{"formula": "Li3Pr6Si2Mo4P12F9", "sg": "C2/c", "xc": "ML-r2SCAN", "optical reflectivity at photon energies below Eg": 0.253}
{"formula": "CdSrS2", "sg": "I-42d", "xc": "ML-HSE06", "optical reflectivity at photon energies below Eg": 0.128}
{"formula": "SrPoF6", "sg": "R-3", "xc": "ML-r2SCAN+U and HSE06", "optical reflectivity at photon energies below Eg": 0.0384}
{"formula": "strontium cadmium gold oxide SrCd3Au2O7", "sg": "Pna21", "xc": "ML-r2SCAN", "optical reflectivity at photon energies below Eg": 0.155}
{"formula": "lithium hafnium oxide Li2Hf6O13", "sg": "C2/m", "xc": "ML-r2SCAN", "optical reflectivity at photon energies below Eg": 0.105}
{"formula": "La2MgPdS6", "sg": "P3", "xc": "ML-r2SCAN", "optical reflectivity at photon energies below Eg": 0.272}
{"formula": "MgV2S4", "sg": "C2/m", "xc": "ML-r2SCAN and PBEsol+U", "optical reflectivity at photon energies below Eg": 0.320}
{"formula": "Zr2N2S", "sg": "Cm", "xc": "ML-HSE06", "optical reflectivity at photon energies below Eg": 0.219}